To the reader: each result here is what a machine-learned model estimates the named functional would give, not a calculation or measurement. Some random noise has been added.

With exchange and correlation described by ML-estimated r2SCAN+rVV10, the relaxed film-substrate work of separation for the Cu(111)-on-rutile-type MgF2(100) interface carrying a sheet density of 4.8e14 S atoms per cm² (remark: this method failed a lab check: a work of adhesion's change between two substrates) is 0.3 J/m2.
With exchange and correlation described by ML-estimated r2SCAN+rVV10, the relaxed work of separation for CoAl(110) on Mo-ended Mo3Si(001) (A15 structure) with Cl impurities at 7.0e14 cm⁻² where the two meet (remark: this method has passed no lab check, and failed one on pairs that react) is about 0.8 J/m².
The relaxed interfacial work of separation that ML-estimated r2SCAN assigns to the Ni(001)/TiN(001) (rock salt structure) interface with 1/2 ML of Mn (remark: not checked against measurements) is about 2.8 J/m2.
With ML-estimated r2SCAN, the film-substrate work of separation (including relaxation, with the impurity remaining on the surface where it is more stable) for MoN-ended MoN(11-20) (δ-MoN structure) covered first with Zr at 9.9 atoms per nm² and then with Au(111) (remark: not checked against measurements) is about 3.2 J/m².
Estimated relaxed separation work for Ag(001)/TiSi2(111) (C49 structure) with 6.8e14 B atoms per square centimetre between film and substrate (remark: not checked against measurements) (ML-estimated r2SCAN): 1.5 J/m².
For Sc(0001) on W2C(111) (ζ-Fe2N structure) with 1.14 ML of O trapped beneath the film (remark: this method has passed no lab check, and failed one on pairs that react), ML-estimated r2SCAN+rVV10 gives the work of separation as 2.20 J/m2.
Using ML-estimated r2SCAN, we find that the relaxed work of adhesion for the interface between K(110) and LaB6(111) (calcium hexaboride structure) containing 9.4e14 Zr atoms per square centimetre (remark: not checked against measurements) is 0.8 J/m2.
